Machine-learning estimates, not calculations

With surrogate r2SCAN+rVV10, we obtain for hexagonal Cd(10-11)/rhombohedral HgIn(01-12) a work of separation of 1.14 J/m².
With surrogate r2SCAN+rVV10, we obtain for cubic ScSe(100)/trigonal La₂O₂S(01-11) (remark: this method failed a lab check: work of separation) a work of separation of 1.21 J/m².
With surrogate r2SCAN+rVV10, we obtain for P42/mnm Ti2N(210) on P4/mmm NbRu(111) a work of separation of 4.35 J/m².
With surrogate r2SCAN+rVV10, we obtain for cubic MgS(100)/orthorhombic Au₂O₃(010) a work of separation of 2.1 J/m².
With surrogate r2SCAN+rVV10, we obtain for hexagonal LaGa₂(10-12)/tetragonal AlInAs₂(100) [zincblende (110)] (remark: this method failed a lab check: work of separation) a work of separation of 1.59 J/m².
Calculations on α-Ti₃SiC₂(10-12)/monoclinic Co₂Al₉(001) with surrogate r2SCAN+rVV10 yield a work of separation of 3.2 J/m².
Calculations on α-Pt₂Si(112)/orthorhombic Pd₃S(110) with surrogate r2SCAN+rVV10 yield a work of separation of 2.82 J/m².
With surrogate r2SCAN+rVV10, we obtain for β′-NbRu(101)/monoclinic In₂Ge₂O₇(110) (remark: this method failed a lab check: work of separation) a work of separation of 2.6 J/m².
Calculations on hexagonal V₂AlC(0001)/hexagonal InGaO₃(0001) with surrogate r2SCAN+rVV10 (remark: this method failed a lab check: work of separation) yield a work of separation of 3.56 J/m².
Calculations on cubic TiNiSn(100)/orthorhombic Sr₃Sn₂O₇(100) with surrogate r2SCAN+rVV10 yield a work of separation of 1.41 J/m².
With surrogate r2SCAN+rVV10, we obtain for P4/mmm PdHg(111) on Pm-3m SrTiO3(100) (remark: this method failed a lab check: work of separation) a work of separation of 1.1 J/m².
Calculations on cubic Co₂MnGa(100)/chalcopyrite CuBS₂(101) with surrogate r2SCAN+rVV10 (remark: this method failed a lab check: work of separation) yield a work of separation of 2.33 J/m².
With surrogate r2SCAN+rVV10, we obtain for Cmcm Fe3Al2Si4(021) on Fm-3m Pd(111) a work of separation of 4.51 J/m².
With surrogate r2SCAN+rVV10, we obtain for a film of CuAu(101) on W₅Si₃(101) (remark: this method has passed no lab check, and failed one on pairs that react) a work of separation of 3.16 J/m².
With surrogate r2SCAN+rVV10, we obtain for trigonal CdAs₂O₆(10-10)/cubic Rb₂SnCl₆(100) a work of separation of 0.35 J/m².
With surrogate r2SCAN+rVV10, we obtain for tetragonal Ba₃SiO₅(001)/cubic MgTe₂(100) a work of separation of 0.97 J/m².
Calculations on perovskite YScO₃(110)/palmierite-type Ba₃P₂O₈(0001) with surrogate r2SCAN+rVV10 yield a work of separation of 1.22 J/m².
With surrogate r2SCAN+rVV10, we obtain for Cmcm Sr2Ta2O7(010) on P21/c LaTaO4(100) a work of separation of 1.66 J/m².
Calculations on C15 ScNi₂(110)/tetragonal V₈N(100) with surrogate r2SCAN+rVV10 yield a work of separation of 4.79 J/m².
With surrogate r2SCAN+rVV10, we obtain for tetragonal Ni₂B(101)/PbFCl-type NdOCl(001) (remark: this method failed a lab check: work of separation) a work of separation of 0.58 J/m².
Calculations on Pnma Ru2Si(010) on Fm-3m Na2Te(110) with surrogate r2SCAN+rVV10 (remark: this method failed a lab check: work of separation) yield a work of separation of 1.23 J/m².
With surrogate r2SCAN+rVV10, we obtain for orthorhombic V₆Si₅(011)/orthorhombic Pd₃Te₂(010) a work of separation of 2.73 J/m².
With surrogate r2SCAN+rVV10, we obtain for P21/m TiS3(001) on Pm-3m SrZrO3(110) a work of separation of 0.5 J/m².
With surrogate r2SCAN+rVV10, we obtain for hexagonal Hf₃Al₃C₅(0001)/MAX-phase Ti₂AlN(10-10) a work of separation of 1.65 J/m².